Output of a DFT surrogate for possibly hypothetical materials

According to ML-r2SCAN, dilute-limit Sn incorporation in body-centered cubic Ge (Im$\bar{3}$m) has a ΔH$_{sol}$ (elemental solute reference) of 0.78 eV.

According to ML-r2SCAN, dilute-limit Pd incorporation in α-W has a ΔH$_{sol}$ (elemental solute reference) of 1.48 eV.

According to ML-r2SCAN, a dilute Sb solute in Nb (Im-3m) has a ΔH$_{sol}$ (elemental solute reference) of -1.06 eV.

At the ML-r2SCAN level, a dilute Al solute in Zr (P63/mmc) shows a ΔH$_{sol}$ (elemental solute reference) of -0.83 eV.

At the ML-r2SCAN level, dilute-limit Cu incorporation in Ni (P4$_{1}$32) shows a ΔH$_{sol}$ (elemental solute reference) of 0.16 eV.

At the ML-r2SCAN level, dilute-limit Ir incorporation in hexagonal close-packed Os shows a ΔH$_{sol}$ (elemental solute reference) of 0.13 eV.

According to ML-r2SCAN, a dilute Y solute in Rh (Fm-3m) has a ΔH$_{sol}$ (elemental solute reference) of -1.12 eV.

At the ML-r2SCAN level, a dilute Cu solute in Ir (Fm-3m) shows a ΔH$_{sol}$ (elemental solute reference) of 0.48 eV.

According to ML-r2SCAN, a dilute Co solute in Fe (P63/mmc) has a ΔH$_{sol}$ (elemental solute reference) of 0.00 eV.

At the ML-r2SCAN level, dilute-limit Mg incorporation in fcc Au shows a ΔH$_{sol}$ (elemental solute reference) of -1.63 eV.

According to ML-r2SCAN, dilute-limit Ni incorporation in body-centered tetragonal In has a ΔH$_{sol}$ (elemental solute reference) of 0.95 eV.

According to ML-r2SCAN, dilute-limit Ag incorporation in bcc Ta has a ΔH$_{sol}$ (elemental solute reference) of 1.00 eV.

At the ML-r²SCAN+rVV10 level, dilute substitutional B (BP) in P (Cmce) shows a ΔH$_{sol}$ (elemental solute reference) of 0.88 eV.

According to ML-r2SCAN, a dilute Zr solute in Sn (I41/amd) has a ΔH$_{sol}$ (elemental solute reference) of 0.24 eV.

According to ML-r2SCAN, dilute-limit Al incorporation in fcc Ga has a ΔH$_{sol}$ (elemental solute reference) of 0.20 eV.

At the ML-r2SCAN level, a dilute Mn solute in Ti (Im-3m) shows a ΔH$_{sol}$ (elemental solute reference) of -0.11 eV.